Learned estimates of DFT results for known or invented materials (not first-principles results).

Calculations on NiIr2O5 (Cm) with ML-r2SCAN+U yield a saturation magnetisation μ_0M_s of 0.007 T.